Surrogate-model predictions

[surrogate HSE06] hexagonal La2O3, single N interstitial as a nearest neighbour of Si on the La sublattice (remark: shallow levels aren't counted): ε(+4/+3) − E_V = 1.51 eV